Within ML-RPBE, the (123) face of Li₆Ni₅ [Immm, #71] is found to have a surface energy of 0.81 J/m². A neutral v_N center in CaSi₆N₈ [Imm2, #44] (N-rich) was studied in ML-r²SCAN, where its formation energy equals 4.57 eV.